Sc6MnSb2 (P-62m) | ML-r²SCAN | spin polarization at the Fermi level 26 %
Bi2UYS4 (C2/c) | ML-r²SCAN | estimated fundamental gap including spin–orbit effects 0.00 eV
Ti4GeSb2WSe9 (Fmm2) | ML-r²SCAN | stiffness matrix element C66 42.6 GPa
P63/mmc MoSe2(0001) on P63mc MgSe(10-10) | ML-r²SCAN+rVV10 with HSE06 band edges | conduction band offset (MoSe2 relative to MgSe) -1.22 eV